# Output of a DFT surrogate

A S_P center in Ca1 K4 P14 (P1, no. 1) was studied in ML-HSE06 (remark: further charges may be stable), where its ε(+1/0) − E_v equals 1.36 eV. A V_O center in C₁₉H₁₂Cl₂N₂O₄ (P-1, no. 2) was studied in ML-r2SCAN+rVV10 with HSE06 band edges (remark: further charges may be stable), where its ε(+1/0) − E_v equals 0.23 eV.